# Output of a DFT surrogate (not simulated directly)

1. trigonal Al2Li2O5V (P-31m): ML-r2SCAN+U+rVV10 estimated min. direct gap 2.70 eV
2. NaCdSc2(PO4)3 (C2/c): ML-DFT-HSE06 estimated min. direct gap 6.30 eV
3. orthorhombic MnRb2S4Si (Fddd): ML-DFT-HSE06 estimated min. direct gap 3.78 eV
4. hexagonal CsF3Mg (P63/mmc): ML-DFT-HSE06 estimated min. direct gap 9.04 eV
5. orthorhombic BaIn2La2S7 (Pbam): ML-DFT-r2SCAN estimated min. direct gap 1.63 eV
6. triclinic C26H36NiSc4P2 (P-1): ML-r2SCAN+rVV10 estimated min. direct gap 1.94 eV
7. tetragonal Ba4F8In2O5Sn (I4/mmm): ML-DFT-HSE06 estimated min. direct gap 3.53 eV
8. rhombohedral F3Y (R-3c): ML-DFT-HSE06 estimated min. direct gap 9.52 eV
9. monoclinic F2H2Hf2OS (C2/m): ML-r2SCAN+rVV10 estimated min. direct gap 3.19 eV
10. triclinic Ag2F8H16N2O10Se28 (P-1): ML-DFT-HSE06 estimated min. direct gap 2.32 eV
11. triclinic C12H12IN3O (P-1): ML-r2SCAN+rVV10 estimated min. direct gap 2.86 eV
12. orthorhombic Cl2EuF6Ge3 (Pbca): ML-DFT-HSE06 estimated min. direct gap 2.60 eV